Estimates for ideal, clean interfaces

orthorhombic ScGe2 (021)/tetragonal Co2B (211) interface
functional: ML-predicted r²SCAN+rVV10
work of separation W_sep: 3 J m⁻²

Pm-3m Cu3Au(111) on P-31c Ti3O(0001)
functional: ML-predicted r²SCAN+rVV10
work of separation W_sep: 4.06 J m⁻²

cubic MgPd (111)/trigonal CaMg2Sb2 (0001) interface
functional: ML-predicted r²SCAN+rVV10
remark: this method failed a lab check: work of separation
work of separation W_sep: 2.12 J m⁻²

tetragonal WSi2 (001)/cubic Ge (110) interface
functional: ML-predicted r²SCAN+rVV10
remark: this method failed a lab check: work of separation
work of separation W_sep: 2.15 J m⁻²

P42/mnm GeO2(110) on Fm-3m SrS(100)
functional: ML-predicted r²SCAN+rVV10
work of separation W_sep: 0.74 J m⁻²

Im-3m Fe(110) on Fm-3m LaMg3(100)
functional: ML-predicted r²SCAN+rVV10
work of separation W_sep: 2.71 J m⁻²

cubic Al (111)/cubic PdGa (111) interface
functional: ML-predicted r²SCAN+rVV10
work of separation W_sep: 2.81 J m⁻²

Pm-3m TiIr3(110) on F-43m GaAs(100)
functional: ML-predicted r²SCAN+rVV10
remark: this method failed a lab check: work of separation
work of separation W_sep: 3.21 J m⁻²

hexagonal TaGe2 (10-11)/cubic BaO (100) interface
functional: ML-predicted r²SCAN+rVV10
remark: this method failed a lab check: work of separation
work of separation W_sep: 0.86 J m⁻²

hexagonal YbSi2 (10-11)/tetragonal BaTiO3 (110) interface
functional: ML-predicted r²SCAN+rVV10
remark: this method failed a lab check: work of separation
work of separation W_sep: 1.51 J m⁻²

P63/mmc Tm(10-10) on P2/c ScTaO4(110)
functional: ML-predicted r²SCAN+rVV10
remark: this method failed a lab check: work of separation
work of separation W_sep: 1.97 J m⁻²

I-42m Cu2HgGeS4(001) on F-43m GaAs(100)
functional: ML-predicted r²SCAN+rVV10
work of separation W_sep: 1.06 J m⁻²